KSnSb in R-3m by ML-r2SCAN+rVV10 => conduction-band effective mass 0.234 m_e
KErBr4 in P3 by ML-r2SCAN+rVV10 => conduction-band effective mass 2.9 m_e
C11H10N2O2S2 in P-1 by ML-r2SCAN+rVV10 => conduction-band effective mass 5.4 m_e
triclinic La4Be5B11O27F in P1, No. 1 by ML-r2SCAN => conduction-band effective mass 32 m_e
orthorhombic ordered BiSe0.5S1.5 in Cmc21, No. 36 by ML-r2SCAN => conduction-band effective mass 0.42 m_e
trigonal Mg2In2Te4S in P-3m1, No. 164 by ML-r2SCAN+rVV10 => conduction-band effective mass 0.193 m_e
triclinic AlCaSn3Si5O14(OH) in P-1, No. 2 by ML-r2SCAN+U => conduction-band effective mass 1.29 m_e
rhombohedral K3Ca(CO3)(AsO4) in R3m, No. 160 by ML-r2SCAN => conduction-band effective mass 0.59 m_e
orthorhombic KSrLiAgCl5 in Pmmn, No. 59 by ML-r2SCAN+rVV10 => conduction-band effective mass 0.51 m_e
triclinic diarsenic pentasulfide in P-1, No. 2 by ML-r2SCAN+rVV10 => conduction-band effective mass 1.09 m_e
YGeO4 in R-3m by ML-r2SCAN+U => conduction-band effective mass 2.8 m_e
monoclinic SrYBS4 in P21/m, No. 11 by ML-r2SCAN => conduction-band effective mass 0.79 m_e
monoclinic AgSb3S5 in C2/m, No. 12 by ML-r2SCAN => conduction-band effective mass 0.34 m_e
monoclinic HfSnGe2O7 in C2, No. 5 by ML-r2SCAN => conduction-band effective mass 1.42 m_e
orthorhombic Al6GaAgSnS12 in P212121, No. 19 by ML-r2SCAN+rVV10 => conduction-band effective mass 1.67 m_e
LaWMgO5 in I4122 by ML-r2SCAN+U => conduction-band effective mass 3.2 m_e
monoclinic Sr3Ce2HfP6 in C2/m, No. 12 by ML-r2SCAN => conduction-band effective mass 6.8 m_e
trigonal AcAgCr2O8 in P-3m1, No. 164 by ML-r2SCAN => conduction-band effective mass 3.7 m_e
Ba6Ra4Ge15Se16O24 in Pnma by ML-r2SCAN+rVV10 => conduction-band effective mass 0.53 m_e
monoclinic CaAcTcN4 in P21/m, No. 11 by ML-r2SCAN => conduction-band effective mass 1.29 m_e
rhombohedral In6WO12 in R-3, No. 148 by ML-r2SCAN => conduction-band effective mass 0.30 m_e
monoclinic RbSrP2O7·2H2O in P21/c, No. 14 by ML-r2SCAN => conduction-band effective mass 0.71 m_e
orthorhombic NaIn4Cu8Ag3F32 in Ama2, No. 40 by ML-r2SCAN => conduction-band effective mass 14.5 m_e
monoclinic K2Li2ThSe4 in C2/m, No. 12 by ML-r2SCAN+rVV10 => conduction-band effective mass 0.87 m_e